Surrogate-model predictions

ML-estimated r2SCAN+rVV10 predicts that a film of AlInAs₂(112) [zincblende (110)] on FeP₂(101) has a W_sep of 1.5 J m⁻².
ML-estimated r2SCAN+rVV10 gives Fm-3m K2S(110) on Pnma Ca3SiO(001) a W_sep of 0.7 J m⁻².
ML-estimated r2SCAN+rVV10 gives a film of Os(10-11) on Ni(111) a W_sep of 5.5 J m⁻².
ML-estimated r2SCAN+rVV10 predicts that a film of Bi₂OS₂(001) on RbH(100) has a W_sep of 0.2 J m⁻².